Surrogate-model predictions

ML-estimated r2SCAN+rVV10 run on P63/mmc Hf(10-11) on Fm-3m CaF2(111) (remark: this method failed a lab check: work of separation) finished: work of separation = 0.81 J/m²
ML-estimated r2SCAN+rVV10 run on Pm-3m NbIr3(100) deposited on Pnma Sr2Si(001) (remark: this method failed a lab check: work of separation) finished: work of separation = 3.14 J/m²
ML-estimated r2SCAN+rVV10 run on P4/mmm TiAl(001) deposited on Fm-3m MgSe(100) (remark: this method failed a lab check: work of separation) finished: work of separation = 2.3 J/m²
ML-estimated r2SCAN+rVV10 run on Pnma TiSi(001) deposited on Fm-3m Pd(110) finished: work of separation = 4.15 J/m²
ML-estimated r2SCAN+rVV10 run on Cmcm ZrSi2(001) on Pm-3m PdCu3(100) finished: work of separation = 3.3 J/m²
ML-estimated r2SCAN+rVV10 run on Fm-3m PaN(100) deposited on P2/c ScNbO4(010) (remark: this method failed a lab check: work of separation) finished: work of separation = 2.14 J/m²
ML-estimated r2SCAN+rVV10 run on I41/amd Mo2N(100) on Pm-3m YbHg(100) finished: work of separation = 2.41 J/m²
ML-estimated r2SCAN+rVV10 run on Pm-3m Cu3Au(110) deposited on Pmmn Cu3Sn(100) finished: work of separation = 2.47 J/m²
ML-estimated r2SCAN+rVV10 run on R-3c NaNO3(11-20) deposited on Fdd2 Ba3P4(010) finished: work of separation = 0.77 J/m²
ML-estimated r2SCAN+rVV10 run on Pm-3m TbMg(100) deposited on Fm-3m ThN(111) finished: work of separation = 2.43 J/m²
ML-estimated r2SCAN+rVV10 run on Pnma GdScO3(001) deposited on P21/c LaTaO4(100) finished: work of separation = 1.67 J/m²
ML-estimated r2SCAN+rVV10 run on I4/mcm CuAl2(110) deposited on Pm-3m ThRh3(100) finished: work of separation = 5.88 J/m²
ML-estimated r2SCAN+rVV10 run on Pm-3m LuMg(100) on Pnma CaTiO3(010) (remark: this method failed a lab check: work of separation) finished: work of separation = 3.84 J/m²
ML-estimated r2SCAN+rVV10 run on P6422 TaSi2(10-10) on Fm-3m NaCl(100) (remark: this method failed a lab check: work of separation) finished: work of separation = 0.67 J/m²
ML-estimated r2SCAN+rVV10 run on Pmmn TaNi3(001) deposited on R-3 MgPdF6(0001) (remark: this method failed a lab check: work of separation) finished: work of separation = 3.35 J/m²
ML-estimated r2SCAN+rVV10 run on Cmcm BaPdS2(110) deposited on P42/nmc HfO2(100) finished: work of separation = 0.81 J/m²
ML-estimated r2SCAN+rVV10 run on I4/m Zr5Te4(110) deposited on Pm-3m TbMg(100) finished: work of separation = 1.81 J/m²
ML-estimated r2SCAN+rVV10 run on P-421m BaS3(100) deposited on R-3m RbLuSe2(11-20) finished: work of separation = 0.55 J/m²
ML-estimated r2SCAN+rVV10 run on Fd-3m TiW(110) [bcc (110)] deposited on Pm-3n Cr3Si(110) finished: work of separation = 6.1 J/m²
ML-estimated r2SCAN+rVV10 run on I4/mcm Ta2B(101) deposited on Pnma ThS2(001) (remark: this method failed a lab check: work of separation) finished: work of separation = 2.32 J/m²
ML-estimated r2SCAN+rVV10 run on Na(110) on TiO2(101) (rutile type) (remark: this method failed a lab check: a work of adhesion's change between two substrates) finished: work of separation = 1.2 J/m²
ML-estimated r2SCAN+rVV10 run on Fm-3m NbN(100) deposited on Fm-3m SrO(100) (remark: this method failed a lab check: work of separation) finished: work of separation = 1.16 J/m²
ML-estimated r2SCAN+rVV10 run on I41/a SrZnF4(112) deposited on C2/c GdNbO4(010) finished: work of separation = 1.46 J/m²
ML-estimated r2SCAN+rVV10 run on Fm-3m Li2Te(110) deposited on C2/c ZrMo2O8(001) finished: work of separation = 0.66 J/m²